# Predictions of a model fitted to DFT for known or invented materials (not first-principles results)

formula & space group & functional & bulk modulus [GPa] \\
\hline
HfSc2Se6 & P-3m1 & ML-r²SCAN & 25.2 \\
LiTi2Ir3 & P-3m1 & ML-r²SCAN & 223 \\
orthorhombic ordered SnAs$_{0.5}$P$_{0.5}$ & Amm2, orthorhombic & ML-r²SCAN & 61 \\
triclinic Bi$_{3}$B$_{2}$Rh$_{3}$O$_{8}$F$_{8}$ & P$\bar{1}$, triclinic & ML-r²SCAN & 84 \\